Estimates for ideal, clean interfaces

Formula	Method	Remark	Work of separation [J/m2]
ZrRu(111) [Pm3̄m]/rubidium oxide (111) [Fm3̄m] interface	estimated r2SCAN+rVV10	this method failed a lab check: work of separation	1.76
lanthanum oxyfluoride (001) [P4/nmm]/barium zirconate (100) [Pm3̄m] interface	estimated r2SCAN+rVV10	-	1.72
Cmmm Nb5B6(010) on Cmcm BaPd(010)	estimated r2SCAN+rVV10	-	2.11
Zr₅Te₆(101̄1) [P3̄m1]/molybdenum phosphide (0001) [P6̄m2] interface	estimated r2SCAN+rVV10	-	2.4
niobium-tin(100) [Pm3̄n]/NdMg₂(100) [Fd3̄m] interface	estimated r2SCAN+rVV10	-	2.6
praseodymium dihydride (110) [Fm3̄m]/niobium-germanium(100) [Pm3̄n] interface	estimated r2SCAN+rVV10	-	2.22
lanthanum fluoride selenide (101̄4) [P6₃/mmc]/neodymium diselenide (100) [P2₁/c] interface	estimated r2SCAN+rVV10	-	0.86
Hf(0001) on B-ended HfB2(0001) (aluminium diboride structure)	estimated r2SCAN+rVV10	this method has passed no lab check, and failed one on pairs that react	7.71
Pm-3n Nb3Sn(110) on I4/mmm TiGa3(112)	estimated r2SCAN+rVV10	-	4.15
tantalum hemicarbide (0001) [P3̄m1]/nickel nitride (0001) [P6₃22] interface	estimated r2SCAN+rVV10	-	5.64
YRh₂(110) [Fd3̄m]/titanium nitride (100) [Fm3̄m] interface	estimated r2SCAN+rVV10	-	2.43
ruthenium dioxide (110) [P4₂/mnm]/SrSn(010) [Cmcm] interface	estimated r2SCAN+rVV10	-	1.91
TiW(110) [Fd3̄m] [bcc (110)]/copper(II) sulfide (0001) [P6₃/mmc] interface	estimated r2SCAN+rVV10	-	4.38
niobium gallium carbide (0001) [P6₃/mmc]/nickel monoaluminide (110) [Pm3̄m] interface	estimated r2SCAN+rVV10	-	4.33
Ti₅Se₄(110) [I4/m]/ruthenium monosilicide (100) [P2₁3] interface	estimated r2SCAN+rVV10	this method failed a lab check: work of separation	2.02
palladium silicide (101̄0) [P6̄2m]/calcium oxide (100) [Fm3̄m] interface	estimated r2SCAN+rVV10	this method failed a lab check: work of separation	1.23